# Values estimated by a neural network for known or invented materials (not calculations)

rhombohedral NiPt(InS<sub>3</sub>)<sub>2</sub> (R-3)
functional: ML-r²SCAN+U
remark: without LO-TO splitting
highest zone-center phonon: 344 cm-1

YGdFe2O6 (R3)
functional: ML-r²SCAN+U
remark: without LO-TO splitting
highest zone-center phonon: 653 cm-1

Ca4(CN2)N2 (Pnma)
functional: ML-DFT (r2SCAN)
remark: without LO-TO splitting
highest zone-center phonon: 2145 cm-1

hexagonal Na<sub>3</sub>Sr<sub>2</sub>C<sub>6</sub>O<sub>6</sub>N<sub>6</sub>F (P6<sub>3</sub>/m)
functional: ML-DFT (r2SCAN)
remark: without LO-TO splitting
highest zone-center phonon: 1682 cm-1

α-MnO(OH)
functional: ML-r²SCAN+U
remark: without LO-TO splitting
highest zone-center phonon: 3047 cm-1

monoclinic CdMnSi<sub>2</sub>O<sub>6</sub> (C2/c)
functional: ML-r²SCAN+U
remark: without LO-TO splitting
highest zone-center phonon: 1038 cm-1

cubic TmMgAu<sub>2</sub> (Fm-3m)
functional: ML-DFT (r2SCAN)
remark: without LO-TO splitting
highest zone-center phonon: 178 cm-1

triclinic BaCa<sub>2</sub>In<sub>6</sub>O<sub>12</sub> (P1)
functional: ML-r²SCANh
remark: without LO-TO splitting
highest zone-center phonon: 642 cm-1

triclinic NaBaP<sub>3</sub>O<sub>9</sub>·3H<sub>2</sub>O (P-1)
functional: ML-DFT (r2SCAN)
remark: without LO-TO splitting
highest zone-center phonon: 3670 cm-1

monoclinic YAg<sub>3</sub>Se<sub>4</sub> (Cm)
functional: ML-HSEsol
remark: without LO-TO splitting
highest zone-center phonon: 231 cm-1

hexagonal CrLa<sub>2</sub> (P6/mmm)
functional: ML-DFT (r2SCAN)
remark: without LO-TO splitting
highest zone-center phonon: 154 cm-1

rhombohedral Ba<sub>5</sub>Al<sub>9</sub> (R-3m)
functional: ML-DFT (r2SCAN)
remark: without LO-TO splitting
highest zone-center phonon: 315 cm-1

monoclinic Rb<sub>5</sub>Ag<sub>3</sub>Po<sub>4</sub>O<sub>12</sub> (C2/m)
functional: ML-hybrid DFT (HSE06)
remark: without LO-TO splitting
highest zone-center phonon: 692 cm-1

rhombohedral Zn<sub>3</sub>RuSe<sub>8</sub> (R-3)
functional: ML-DFT (r2SCAN)
remark: without LO-TO splitting
highest zone-center phonon: 263 cm-1

rhombohedral CaSiO<sub>3</sub> (R3c)
functional: ML-DFT (r2SCAN)
remark: without LO-TO splitting
highest zone-center phonon: 885 cm-1

cubic Nb<sub>3</sub>Ta<sub>3</sub>C (Fd-3m)
functional: ML-DFT (r2SCAN)
remark: without LO-TO splitting
highest zone-center phonon: 593 cm-1